Learned estimates of DFT results for known or invented materials (not simulated directly).

When Ba4MgGe2N6 in Fddd is calculated with ML-r²SCAN (remark: without LO-TO splitting), the top zone-centre optical mode is 715 cm^-1.